# Estimates from a network trained on simulations for real and hypothetical materials (not simulated directly)

| crystal | symmetry | functional | electronic DOS at the Fermi energy [per eV per atom] |
|---|---|---|---|
| Zn3Pd4MgSc2 | P-4m2 | ML-r²SCAN | 0.472 |
| AlSrLaZn | F-43m | ML-r²SCAN | 0.474 |
| Hf2Zn2In | Cmmm | ML-r²SCAN | 0.425 |
| Pd6GaPr3Ca3Ba5 | P4/mmm | ML-r²SCAN | 0.570 |